{"compound": "Nb15Ru", "space_group": "Pm-3m", "method": "ML-r2SCAN", "remark": "without LO-TO splitting", "ω_max(Γ) [cm⁻¹]": 232}
{"compound": "Zn2Si3Ni3Mo", "space_group": "Imm2", "method": "ML-r2SCAN", "ħω_p [eV]": 3.2}
{"compound": "(1 0 1) TaOI2Cl surface", "space_group": "C2/m", "method": "ML-r²SCAN+rVV10", "E_surf [J m-2]": 0.2}
{"compound": "2L-PdC2N2S2", "method": "ML-r²SCAN+rVV10", "remark": "this method failed a lab check", "work of separation W_sep [J m-2]": 0.23}
{"compound": "Hg0.125Cd0.875S0.5625Te0.4375/Zn0.9375Hg0.0625Te heterostructure, pseudomorphic on ZnTe(110)", "method": "ML-HSE06+SOC", "remark": "this method failed a lab check", "CBO (Hg0.0625Zn0.9375Te − Hg0.125Cd0.875S0.5625Te0.4375) [eV]": 1.1}
{"compound": "Al2Cr3Si2O10", "space_group": "Fdd2", "method": "ML-r²SCAN+U", "K0 [GPa]": 151}
{"compound": "amorphous Si53La30Ta17 oxide", "method": "ML-r2SCAN", "remark": "a learned potential made the glass", "formation energy [eV atom⁻¹]": -3.2}
{"compound": "Zn2H3B5O11", "space_group": "C2", "method": "ML-HSE06", "predicted energy band gap [eV]": 6.7}
{"compound": "LaZrAs2", "space_group": "P63/mmc", "method": "ML-r2SCAN", "G-modulus [GPa]": 53}
{"compound": "(10-14) Y4Fe2Ag3Pd6 surface", "space_group": "R-3m", "method": "ML-PBEsol", "WF [eV]": 3.7}
{"compound": "Cd8In8HI7Cl16", "space_group": "P-1", "method": "ML-r2SCAN", "mean κ_lat at 300 K with no phonon–isotope scattering (r2SCAN phonon BTE) [W/m-K]": 0.29}
{"compound": "HfSe4S", "space_group": "P2/m", "method": "ML-HSE06", "predicted energy band gap [eV]": 0.8}
{"compound": "Sr23La3PtO33", "space_group": "P-4m2", "system": "(001) surface", "method": "ML-r2SCAN", "E_surf [J m-2]": 0.6}
{"compound": "HgTlSnO4", "space_group": "I4mm", "method": "ML-HSE06", "predicted energy band gap [eV]": 0.1}
{"compound": "double perovskite Sr2YSbO6", "system": "neutral oxygen-site vacancy, O-rich conditions", "method": "ML-r2SCAN", "formation energy E_f [eV]": 4.9}
{"compound": "Al0.625Ga0.375As0.375Sb0.625/Al0.25Ga0.75As0.5625Sb0.4375 on GaAs(001)", "method": "ML-HSE06+SOC", "remark": "this method failed a lab check", "CBO (Al0.25Ga0.75As0.5625Sb0.4375 − Al0.625Ga0.375As0.375Sb0.625) [eV]": 0.1}